Surrogate-model predictions for possibly hypothetical materials (not calculations).

Within ML-r²SCAN+rVV10 with HSE06 band edges, a cubic Nb3Pt(111) contact to rhombohedral potassium lutetium sulfide (0001) (remark: this method failed a lab check) is found to have an electron barrier of 1.07 eV. a cubic BaMoO3(110) contact to cubic magnesium aluminate (100) was studied in ML-r²SCAN+rVV10 with HSE06 band edges (remark: this method failed a lab check), where its electron barrier equals 2.98 eV. a cubic lanthanum(111) contact to trigonal BaMg2Sb2(0001) was studied in ML-r²SCAN+rVV10 with HSE06 band edges (remark: this method failed a lab check), where its electron barrier equals 0.17 eV. P4/mmm NbIr(100) on P63mc AlN(11-20) was studied in ML-r²SCAN+rVV10 with HSE06 band edges (remark: this method failed a lab check), where its electron barrier equals 2.76 eV.